Machine-learning estimates, not calculations

Q: What does estimated HSE06 give for Ca on Hf's site next to K on Hf's site in monoclinic HfO2?
A: The fixed-charge binding energy for Ca_Hf(0) + K_Hf(+1) → Ca_Hf–K_Hf(+1) is 1.47 eV.